Please note that all values here are machine-learned estimates of the indicated method's results, not actual calculations or measurements. Some random noise has been added.

In this work, the pair dissociation energy (energy needed to split the neutral pair into isolated neutral defects) for the nearest-neighbour pair of Hf substituting for Ge and the Ti-on-Ge substitution in germanium at the ML-estimated HSE06 level is 1.4 eV.
For the F_i defect bound to the vacancy-centred Sb4V cluster in Si, we find the ML-estimated HSE06 trapping energy (energy released when the neutral cluster binds one more neutral interstitial) to be 0.3 eV.
This section concerns SiGe containing an interstitial Zr atom and substitutional Pd on the Ge site as nearest neighbours, whose neutral complex binding energy in ML-estimated HSE06 is 1.6 eV.
In the ML-estimated HSE06 description of a single GaZn2V defect in silicon (remark: all defects neutral), the cumulative binding energy is 4.9 eV.
At the ML-estimated HSE06 level, the full dissociation energy (cost of separating the cluster into a vacancy and individual dopants, all neutral) for the Zn3SeV complex in silicon is 8.3 eV.
ML-estimated HSE06 predicts the association energy (energy released on pairing, with all species neutral) for the nearest-neighbour pair of Cr at a site normally held by Ge and Se substituting for Ge in SiGe (F-43m) to be 1.87 eV.
Applied to an interstitial W atom paired with an interstitial Al atom at nearest-neighbour distance in SiGe (F-43m), ML-estimated HSE06 gives the pair dissociation energy (energy needed to split the neutral pair into isolated neutral defects) as about 0.9 eV.
For the defect in silicon made by adding an extra Nb atom between lattice sites to a vacancy with two Sb on neighbouring lattice sites, we find the ML-estimated HSE06 capture energy (drop in energy on adding one neutral interstitial to the neutral cluster) to be 2.41 eV.
Turning to Pt on the Ge sublattice in the first coordination shell of one In atom in place of a host Si atom in SiGe, the ML-estimated HSE06 binding energy (separated minus paired, all defects neutral) amounts to 0.5 eV.
